# A fitted model's guesses for real and hypothetical materials (not first-principles results)

We ran ML-DFT-HSE06 on O on V's site in AuVO4 [P4/n] (remark: further charges may be stable) and found that its ε(+1/0) − E_v is 1.14 eV.
We ran an ML model of the study of adsorption in HSE06+D4 (starting from r2SCAN's structures) on the (01-15) surface plane of Mn-Rh-Ga-Al compound MnRh2Ga2Al2 [R-3m, no. 166] and found that its E_ads(C) from HSE06+D4 is 3.04 eV.
When As and Ti on each other's sites in Ti2VAsN [P-31m] (charge: 0) is calculated with ML-DFT-r2SCAN, the formation energy of a pair of neighbouring anti-site defects is 5.67 eV.
When the (010) surface plane of hafnium nickel arsenide (HfNi4As4) [Pm, no. 6] is calculated with ML-DFT-PBEsol, the work function Φ is 4.82 eV.
We ran ML-r2SCAN with HSE06's shift on a-Al2O3-Y2O3-ZrO2 (32.1 mol% Y2O3 and 11.3 mol% ZrO2, balance Al2O3) (remark: a learned potential made the glass; this method failed a lab check) and found that its estimated E_Tauc is 5.70 eV.
We ran ML-r2SCAN+rVV10 on the (100) surface of ZrTeSe4 [C2/m] and found that its E_vac − E_VBM is 5.77 eV.
We ran ML-DFT-r2SCAN on amorphous PbO-doped TeO2 (13 mol% PbO) (remark: a learned potential made the glass) and found that its dielectric constant κ (static) is 24.2.
When YbYGeO5 [P21/c] is calculated with ML-DFT-HSE06, the estimated band gap E_g is 5.03 eV.
When Im-3m V(110) on P63/mmc Ti2AlN(0001) is calculated with ML-r2SCAN+rVV10 (remark: this method failed a lab check), the work of separation W_sep is 5.11 J/m².
When HfGe2O6 [P42/mnm, no. 136] is calculated with ML-DFT-r2SCAN, the electronic contribution to the dielectric constant from r2SCAN is 4.27.
When yttrium palladium antimonide (YPdSb) [Pnma, no. 62] is calculated with ML-DFT-r2SCAN, the elastic shear modulus is 43.6 GPa.
When calcium ruthenium palladium germanide (Ca2RuPd3Ge4) [P-4m2, no. 115] is calculated with ML-DFT-r2SCAN, the estimated band gap E_g is 0.00 eV.